These calculated values have been blurred a little, so none is exact.

For a Σ17(223) grain boundary in Ir with H in hole 2 and C in hole 3 and N for its roomy atom and P for its tight atom, the average segregation energy per defect expected from approximate DFT (r2SCAN) is about -0.5 eV.
For a nearest-neighbor Ta_Hf–C_O pair in baddeleyite-type hafnium(IV) oxide, approximate PBE0 gives the binding energy of the complex (positive = bound) for (C_O–Ta_Hf) (q = +2) formed from C_O (q = +1) + Ta_Hf (q = +1) as 0.05 eV.
Here the ΔE_seg (bulk Ge → interface) for substitutional B on Ge or Si sites at the Ge/Si0.25Ge0.75(001) interface (1.59×10¹⁴ per cm²) (remark: the alloy is an ordered stand-in) is given by approximate DFT (r2SCAN) as 0.07 eV.
This section concerns a nearest-neighbor H_i–V_Mg pair in rock-salt magnesium monoxide, whose metastable E_c − ε(3-/2-) in approximate hybrid DFT (HSE06) is about 0.6 eV.
Checked the approximate r2SCAN+rVV10 work of interfacial separation for ZrIr3(110) (Pm-3m) on Ta(110) (Im-3m) and got 6.52 J/m^2.
If approximate hybrid DFT (HSE06) is used for P on Si's site next to interstitial C in 4H-SiC (P63mc), the resulting binding energy of the complex (positive = bound) for E_F at the CBM is about 2.41 eV.
